Estimates, from a fitted model

ML-estimated θ_D [K]
PbSe0.8O0.2 | 162
MnAlPd2 | 275
OsO3 | 381
SrCa0.2Ag1.8 | 184
LaCu0.97Sb1.8Ge0.2 | 248
MnCdCo2 | 292
SrCd3N | 244
NaMgP | 432
P63/mmc NdNbSb | 234
Os0.45Co0.55As2 | 429
Cd0.9Mn0.1GeP2 | 328
YbBNi3 | 305
Dy0.9Pr0.1Pd0.74Sb1.76 | 229
TmRhN2 | 445
TiRe2 | 328
Li0.88Ru3ON3 | 415
HoAuS2 | 179
Li0.88Nb3O0.9N3.1 | 462
LaPt1.1Si0.9 | 226
MgFe4O7 | 592
TmRh2B2 | 315
TiFeNiSb | 306
ReSb2 | 278
BiBaNiO4 | 287
PbAsMo | 220
Ca0.552Mn0.368Lu2S4 | 270
Fm-3c SrCu13 | 327
Nd2Sn5F10 | 228
CaGe2(BO4)2 | 563
AgIr2Sn | 236
Mo5Si1.73P1.27 | 415
Ge5Ni3Sc2 | 363